Machine-learning estimates, not calculations

ML-HSE06 gives the K_Ge–H_i center in rutile GeO2 (P4_2/mnm) a pair binding energy for K_Ge^{3-} + H_i^{+} ⇌ (K_Ge-H_i)^{2-} (positive if bound) of 1.85 eV. ML-estimated HSE06 predicts that the P_Si–Pd_Si center in diamond cubic Si (Fd-3m) has a pair binding energy for P_Si^{+} + Pd_Si^{0} ⇌ (P_Si-Pd_Si)^{+} (positive if bound) of 0.54 eV.